Surrogate-model predictions for known or invented materials.

## orthorhombic MgZr6Bi in Amm2, No. 38
ML-r2SCAN results
intraband plasma frequency: 2.22 eV

## trigonal Sr3Al3In2Pd3Pt5 in P3m1, No. 156
ML-r2SCAN results
intraband plasma frequency: 4.39 eV

## tetragonal ScNbCu4 in I4mm, No. 107
ML-r2SCAN results
intraband plasma frequency: 3.34 eV

## Fe2Co5Ni5 in Cm
ML-r2SCAN results
intraband plasma frequency: 6.13 eV

## tetragonal La12Fe3Sn3Mo2Rh16 in P4/mmm, No. 123
ML-r2SCAN results
intraband plasma frequency: 2.24 eV

## orthorhombic Ru2ZrSi in Cmcm, No. 63
ML-r2SCAN results
intraband plasma frequency: 3.05 eV

## tetragonal SmZnAs2Au2 in I-4m2, No. 119
ML-r2SCAN results
intraband plasma frequency: 3.33 eV

## orthorhombic YbCuAu2 in Pmmm, No. 47
ML-r2SCAN results
intraband plasma frequency: 4.81 eV

## monoclinic Sc2Ag2Ga in C2/c, No. 15
ML-r2SCAN results
intraband plasma frequency: 2.81 eV

## tetragonal ScPt8 in I4/mmm, No. 139
ML-r2SCAN results
intraband plasma frequency: 5.79 eV

## orthorhombic Ac5InAs4 in Cmcm, No. 63
ML-r2SCAN+rVV10 results
intraband plasma frequency: 1.84 eV

## Ba2Ag11As2Au11 in Immm
ML-r2SCAN results
intraband plasma frequency: 3.76 eV